A fitted model's guesses (not calculations).

Calculations on CsUFeCl6 in C2/c with ML-r²SCAN+U shifted to the HSE06 gap yield a birefringence at long wavelengths of 0.034.
With ML-r²SCAN shifted to the HSE06 gap, we obtain for CaAl2SiS6 in No. 66 an onset of direct absorption at 1 per μm of 4.51 eV.
Calculations on Sb4GeTe3 in No. 65 with ML-r²SCAN+rVV10 yield a volume of 29.9 Å³ per atom.
Calculations on Li3PaNp2N6 in No. 12 with ML-DFT-r2SCAN yield a density of 8.48 g/cm³.